Estimates, from a fitted model

For each compound: ML-estimated Young modulus [GPa]; ML-estimated Debye temperature [K]; ML-estimated formation enthalpy [eV/at.]
Ti₁.₁₈Au₂Sn₁.₈₂ | 96 218 -0.36
Ba₃O₇Zr₂ | 174 456 -3.6
Zn2.3Pt1.7 | 153 291 -0.50
Li₂Na₃S₁₉Sc₃Si₆ | 45.0 315 -1.3
C₉NTa₈Zr₂ | 477 575 -0.9
Ho₂O₇VY | 177 434 -3.5
W₂.₇Mn₀.₃ | 374 363 0.01
C₄HfNbTiV | 461 695 -0.8
Al₆Y | 100 452 -0.28
Li₀.₁Cu₀.₉O | 92 367 -0.9